Within ML-r²SCAN+rVV10, the monoclinic Lu15ZrO24(021) surface in No. 5 is found to have an electron work function of 2.89 eV.
the tetragonal AuAl3(116) surface in No. 139 was studied in ML-r2SCAN, where its electron work function equals 4.30 eV.
the monoclinic Ba2SrTaTe2S3(100) surface in No. 11 was studied in ML-r²SCAN+rVV10, where its electron work function equals 3.41 eV.
the rhombohedral Sc5Ga2Mo4O3(3-1-21) surface in No. 146 was studied in ML-r2SCAN, where its electron work function equals 3.44 eV.
Within ML-r2SCAN, the monoclinic La4ZnIn(30-1) surface in No. 12 is found to have an electron work function of 3.07 eV.
Within ML-r2SCAN, the trigonal ThGa2Al(01-11) surface in No. 164 is found to have an electron work function of 3.78 eV.
Within ML-r2SCAN, the monoclinic Pd5Co(100) surface in No. 14 is found to have an electron work function of 4.85 eV.
the cubic Zr6BiSb(210) surface in No. 200 was studied in ML-r2SCAN, where its electron work function equals 3.66 eV.